At the ML-r2SCAN level, BaSrGa2In2 (space group P-3m1) shows an estimated E_gap of 0.00 eV.